Estimated by a model fitted to DFT

{"formula": "orthorhombic MoP2(010) on monoclinic ScNbO4(010)", "xc": "ML-r²SCAN+rVV10", "remark": "this method failed a lab check: work of separation", "work of separation [J/m²]": 0.5}
{"formula": "orthorhombic HfGeTe4(010) on orthorhombic LaRhO3(100)", "xc": "ML-r²SCAN+rVV10", "work of separation [J/m²]": 0.7}
{"formula": "tetragonal WSi2(101) on cubic C(110)", "xc": "ML-r²SCAN+rVV10", "remark": "this method failed a lab check: work of separation", "work of separation [J/m²]": 4}
{"formula": "rhombohedral B13C2(01-15) on tetragonal Ba2Nb5O9(001)", "xc": "ML-r²SCAN+rVV10", "work of separation [J/m²]": 2.1}
{"formula": "orthorhombic TiB(210) on cubic Ir2P(100)", "xc": "ML-r²SCAN+rVV10", "work of separation [J/m²]": 5.7}
{"formula": "hexagonal ScTe(10-10) on trigonal La2O3(01-11)", "xc": "ML-r²SCAN+rVV10", "remark": "this method failed a lab check: work of separation", "work of separation [J/m²]": 0.8}
{"formula": "cubic K2Pt(111) on hexagonal LaBr3(10-10)", "xc": "ML-r²SCAN+rVV10", "work of separation [J/m²]": 0.4}
{"formula": "Cu(001) on SnO2-ended BaSnO3(001) (cubic perovskite structure)", "xc": "ML-r²SCAN+rVV10", "remark": "this method failed a lab check: a work of adhesion's change between two substrates", "work of separation [J/m²]": 1.7}
{"formula": "P63/mmc Ti2GaC(0001) on Pm-3m HfRu(111)", "xc": "ML-r²SCAN+rVV10", "work of separation [J/m²]": 4.7}
{"formula": "orthorhombic Cu3Al(001) on tetragonal RbAlF4(100)", "xc": "ML-r²SCAN+rVV10", "remark": "this method failed a lab check: work of separation", "work of separation [J/m²]": 0.4}
{"formula": "hexagonal AlB2(10-11) on hexagonal AlTi4N3(0001)", "xc": "ML-r²SCAN+rVV10", "work of separation [J/m²]": 4.8}
{"formula": "cubic InSb(111)A on rhombohedral CaSnO3(0001)", "xc": "ML-r²SCAN+rVV10", "work of separation [J/m²]": 0.7}
{"formula": "P63/mmc NiSb(10-10) on P63/mmc Ru(10-10)", "xc": "ML-r²SCAN+rVV10", "work of separation [J/m²]": 2.7}
{"formula": "P41212 Ti5Si4(101) on R-3m SrNiF6(10-10)", "xc": "ML-r²SCAN+rVV10", "remark": "this method failed a lab check: work of separation", "work of separation [J/m²]": 4.2}
{"formula": "tetragonal Mo2N(101) on orthorhombic TlI(010)", "xc": "ML-r²SCAN+rVV10", "remark": "this method failed a lab check: work of separation", "work of separation [J/m²]": 1.3}
{"formula": "cubic YRh2(100) on cubic ZrRu(100)", "xc": "ML-r²SCAN+rVV10", "work of separation [J/m²]": 4.4}